Output of a DFT surrogate for known or invented materials (not simulated directly)

Calculations on NpAgSbS4 (space group Imma) with ML-DFT-HSE06 yield an ε_inf of 8.4. Calculations on SrLaFeO4 (space group I4mm) with ML-r²SCAN+U and HSE06 yield an ε_inf of 4.56.